Estimates for ideal, clean interfaces

Pr2O2S (01-11)/Sr2B2O5 (001)
functional: ML-estimated r2SCAN+rVV10
work of separation: 0.85 J/m²